These calculated values have been blurred a little, so none is exact.

Q: What is the approximate HSE06 + spin-orbit coupling valence band offset Ev(CdSe₀.₁₂₅Te₀.₈₇₅) − Ev(MgTe) for a CdSe₀.₁₂₅Te₀.₈₇₅/MgTe heterostructure grown on CdTe(001)? A: 0.68 eV.
The approximate HSE06 value of the Eb (neutral defects, energy cost of separating the pair) for an aluminum–tantalum defect pair (Al(Hf)–Ta(Hf)) in ordered Hf₀.₅Zr₀.₅O₂ (Pc, ordered alloy) is 4.6 eV.
Result for WS2 on Sb2Te2Se, approximate r2SCAN+rVV10 with HSE06 band edges level, conduction band offset Ec(WS₂) − Ec(Sb₂Te₂Se): about 0.47 eV.
For the work of separation of P21212 Pd7Se4(010) on Fddd TiSi2(010), approximate r2SCAN+rVV10 yields about 2.7 J/m².
Approximate r2SCAN+rVV10 with HSE06 band edges puts the valence band offset Ev(TiO₂) − Ev(Sb₂Se₃) for the TiO₂(112) [I4₁/amd]/Sb₂Se₃(100) [Pnma] heterointerface at about -3.15 eV.
Approximate r²SCAN predicts the relative energy of the most stable configuration found at 3.79 Å separation (q = +3, closest pair set to zero) for a fluorine–tin defect pair (F(O)–Sn(Zn)) in B4 ZnO to be -0.51 eV.
For a system consisting of germanium substituted for gallium or indium at the interface between In₀.₅Ga₀.₅As and the InP(001) substrate (areal density 0.72 × 10¹⁴ cm⁻²), the approximate r²SCAN segregation energy from bulk In₀.₅Ga₀.₅As is about 0.16 eV.
Within the approximate HSE06 + spin-orbit coupling approximation, the change in electron Schottky barrier height for substitutional B on Si site 2 (3 Ti and 2 Si neighbors) in the film of the amorphous Ti₀.₃₃Si₀.₆₇/Si contact (sample 3) takes the value 0.10 eV.
The Eb (Fermi level in the middle of the gap, energy cost of separating the pair) that approximate HSE06 assigns to B on Si's site next to a vacancy of O in Si2N2O (Cmc21) is 0.9 eV.
[approximate r²SCAN] The transition level (2+/0) above Ev for a tellurium–vacancy defect pair (Te(Sb)–Vac(Sb)) in zincblende GaSb (remark: the host may rearrange around Te_Sb–v_Sb(+2); Te_Sb–v_Sb(0) can rearrange into a lower defect; the host may rearrange around Te_Sb–v_Sb(0); Te_Sb–v_Sb can rearrange into a lower defect) is 0.00 eV.
